Surrogate-model predictions

Task: estimate the ML-estimated r2SCAN+rVV10 result for Im-3m W(110) on P63mc ZnS(0001)B (remark: this method failed a lab check: work of separation).
Answer: work of interfacial separation 2.14 J m-2

Task: estimate the ML-estimated r2SCAN+rVV10 result for a film of P63/mcm Hf5Si3(10-10) on I4/mmm Gd2BiO2(001).
Answer: work of interfacial separation 2.79 J m-2